Neural-network predictions for known or invented materials (not first-principles results)

When the (100) surface of TlSnF6 (P-1) is calculated with ML-r2SCAN, the E$_{vac}$ − E$_{VBM}$ is 9.1 eV.
We ran ML-r2SCAN on La2ThMgSi9N16 (Cc) and found that its hole effective mass is 5 m_0.
We ran ML-r2SCAN on W$_2$CuGe$_4$ (Cmcm) and found that its bulk resistivity at room temperature is 54 micro-ohm cm.
When Ti$_3$Ta$_2$V$_4$WO$_{20}$ (Cmm2) is calculated with ML-r²SCAN+U, the bulk modulus K is 227 GPa.
When Cs$_2$Ba$_2$(CO$_3$)$_3$ (P1) is calculated with ML-HSE06, the ε$_∞$ is 2.6.
When melt-quenched amorphous Mg$_{0.51}$Ta$_{0.49}$O$_{1.735}$ is calculated with ML-r²SCAN+rVV10 (remark: a learned potential made the glass), the formation energy per atom (E$_{form}$) is -3.0 eV/atom.
When the TiN(100)/ML GeS junction is calculated with ML-r²SCAN+rVV10, the unrelaxed work of separation W$_{sep}$ is 0.8 J m⁻².
When the interface between La(111) and ZrO$_2$(110) (polar orthorhombic hafnia type) is calculated with ML-r²SCAN+rVV10 (remark: this method failed a lab check), the interfacial work of separation is 1.9 J m⁻².
When the junction between SrZr$_{0.25}$Ge$_{0.75}$O$_3$ and NaSbO$_3$, (001) orientation, at the in-plane lattice constant of GdScO$_3$ is calculated with an ML model of a dielectric-dependent hybrid with spin–orbit coupling (remark: this method failed a lab check), the E$_c$(NaSbO$_3$) - E$_c$(SrZr$_{0.25}$Ge$_{0.75}$O$_3$) is -2.2 eV.
We ran ML-r2SCAN on a neutral Pd monovacancy in Y$_2$Pd$_2$Cu$_{15}$ (R-3m) (Pd-rich) and found that its energy of formation is 1.6 eV.
When Hg2OCl2 (P-1) is calculated with ML-HSE06, the predicted band gap is 2.6 eV.
When the (100) face of SrSb$_2$O$_6$ (strontium metaantimonate) (P4/mmm) is calculated with ML-r2SCAN, the E$_{vac}$ − E$_{VBM}$ is 7.4 eV.
We ran ML-r2SCAN on Ca$_5$Ga$_2$As (I4/mcm) and found that its predicted band gap is 0.0 eV.
When CoF$_2$(100)/hexagonal ZnS(0001)B [4H polytype] is calculated with ML-r²SCAN+rVV10 with HSE06 band edges, the E$_v$(CoF$_2$) - E$_v$(ZnS) is -0.7 eV.
When largely disordered Ru3W on amorphous Al2O3 with 2 O/nm² between them is calculated with ML-r2SCAN (remark: a learned potential made the glass), the unrelaxed work of separation is 1.9 J m⁻².
When Pd5B2 on Si(111), with segregated P is calculated with ML-r²SCAN with HSE06 band edges (remark: this method failed a lab check), the n-type barrier height is 0.5 eV.
When a Pt$_3$Te$_4$(0001)/Cs$_2$O(0001) junction is calculated with ML-r²SCAN+rVV10 (remark: this method failed a lab check), the interfacial work of separation is 0.5 J m⁻².
When amorphous Al77Hf17La6 oxide is calculated with ML-r²SCAN+rVV10 (remark: a learned potential made the glass), the tensile modulus is 146 GPa.
When PaNiSn (100) (F-43m) is calculated with ML-RPBE, the CH$_3$ adsorption energy (RPBE) is 0.6 eV.
We ran ML-r2SCAN on Sr$_5$Sb$_2$O$_2$ (100) (Ima2) and found that its E$_{vac}$ − E$_{VBM}$ is 2.2 eV.
We ran ML-r2SCAN on Bi24V2O41 (P222) and found that its static relative permittivity is 53.
When the interface between Rh(001) and TaN(110) (rock salt type) is calculated with ML-r²SCAN+rVV10 (remark: this method failed a lab check), the interfacial work of separation is 5.0 J m⁻².
We ran ML-r2SCAN on Ta$_4$GaP (201) (P4/nbm) and found that its work function Φ is 4.2 eV.
When melt-quenched amorphous Ga$_{39}$Ge$_5$Se$_{56}$ is calculated with ML-r²SCAN with HSE06's shift (remark: a learned potential made the glass; this method failed a lab check), the predicted Tauc optical gap is 1.6 eV.
When WB on an AlGaN$_2$(0001) substrate is calculated with ML-r²SCAN with HSE06 band edges (remark: this method failed a lab check), the n-type barrier height is 2.3 eV.
When the amorphous Hf$_{0.8}$Nd$_{0.2}$O$_{1.9}$/SiGe heterojunction is calculated with ML-r²SCAN with hybrid band edges (remark: a learned potential made the glass; this method failed a lab check; 4f levels left out), the E$_c$(Hf$_{0.8}$Nd$_{0.2}$O$_{1.9}$) - E$_c$(SiGe) is 2.1 eV.
When Fd-3m Co3O4(100) on Cmcm SnSe(010) is calculated with ML-r²SCAN+rVV10 with HSE06 band edges, the E$_v$(Co$_3$O$_4$) - E$_v$(SnSe) is -1.8 eV.
When ZrNiBi$_2$O$_8$ (R-3) is calculated with ML-r2SCAN, the hole effective mass is 6 m_0.
When the junction between Ba$_{0.5}$Pb$_{0.5}$TiO$_3$ and SrHfO$_3$, (001) orientation, at the in-plane lattice constant of PbHf$_{0.25}$Ti$_{0.75}$O$_3$ is calculated with an ML model of a dielectric-dependent hybrid with spin–orbit coupling (remark: this method failed a lab check), the E$_v$(Ba$_{0.5}$Pb$_{0.5}$TiO$_3$) - E$_v$(SrHfO$_3$) is 1.3 eV.
We ran ML-r²SCAN with HSE06 band edges on the O self-interstitial in LiLuCO$_3$ (C2/c) (remark: further charges may be stable) and found that its trap level E$_t$ − E$_v$ (-1/0) is 2.1 eV.
When SrHfO$_3$(010)/trigonal Si$_3$N$_4$(10-10) is calculated with ML-r²SCAN+rVV10 with HSE06 band edges, the E$_v$(SrHfO$_3$) - E$_v$(Si$_3$N$_4$) is -1.4 eV.
We ran ML-r²SCAN with HSE06 band edges on LaTe on an InAs(110) substrate (remark: this method failed a lab check) and found that its n-type barrier height is -0.5 eV.